CrCaO4 (C2/m); ML-r2SCAN; εs: 7.2
Al3LiB8 (P6/mmm); ML-r2SCAN, quasi-harmonic to first order; r2SCAN-calculated average linear thermal expansivity at T = 300 K: 10.2 ppm/°C
C6H13Cl2NO (P-1), (100) facet, from the bulk band edges; ML-HSE06; ionisation energy: 6.89 eV
LiSrO2 (C2/m), (100) facet; ML-r2SCAN; E_surf: 0.55 J/m^2
NaCdCrF6 (P-31c); ML-HSE06; estimated Eg: 5.46 eV
CuTe on Ge(001); ML-r2SCAN with HSE06 band edges (remark: this method failed a lab check); electron Schottky barrier: 0.45 eV
non-crystalline SiLaTaOx (Si:La:Ta = 83:10:7); ML-r2SCAN (remark: a learned potential made the glass); ΔEf: -3.00 eV per atom
crystalline Nb3Al on an a-Al2O3 substrate; ML-r2SCAN (remark: a learned potential made the glass; this method failed a lab check); effective workfunction Φ_eff: 3.91 eV